Cd12Sb3AsCl12 (P-3m1) by ML-r²SCAN+rVV10 -> m_e* 0.250 m₀
CdCa7Si4O16 (P-1, No. 2) by ML-r²SCAN+U -> m_e* 0.53 m₀
KBiTeS (Pmmm) by ML-r²SCAN+rVV10 -> m_e* 0.183 m₀
K4H2IBr (P2/m, No. 10) by ML-r²SCAN+rVV10 -> m_e* 0.63 m₀
CrScF5 (P-1, No. 2) by ML-r²SCAN+U -> m_e* 2.8 m₀
BaMg2Rb3Br9 (P-3m1, No. 164) by ML-r²SCAN+rVV10 -> m_e* 0.33 m₀
BaSO3 (P21/c) by ML-r²SCAN+rVV10 -> m_e* 2.38 m₀
Fr2TlLuF6 (Fm-3m) by ML-r²SCAN+rVV10 -> m_e* 0.78 m₀